ML-r2SCAN with HSE06's shift predicts that a-Ta0.69Y0.31O2.19 (remark: a learned potential made the glass; this method failed a lab check) has an estimated optical band gap E_g from the Tauc plot of 4.83 eV.